Properties predicted by machine learning for known or invented materials (not simulated directly):

compound, symmetry, method, spectral reflectance R(λ) at 450 nm [%]
Nb3FeB7, Cmcm, ML-r2SCAN meta-GGA, 54.8
Ba2Ca2ScZn6Se, #8, ML-r2SCAN meta-GGA, 46.7
Ca2BSbPRu2, #12, ML-r2SCAN meta-GGA, 41.6
Y3Sc6Ga2FeGeRu2, C2, ML-r2SCAN meta-GGA, 48.9
Y3Cu3In, #63, ML-r2SCAN meta-GGA, 42.6
Pd2AuSi, #62, ML-r2SCAN meta-GGA, 48.8
Sr5NbSi3GePt7, #216, ML-r2SCAN meta-GGA, 44.8
ZrLa2ZnN, P4/mmm, ML-r2SCAN meta-GGA, 54.5